Approximate values from a learned model for materials that may not exist (not calculations)

When YMgAgGa in F-43m is calculated with ML-r2SCAN, the formation energy is -0.4 eV per atom.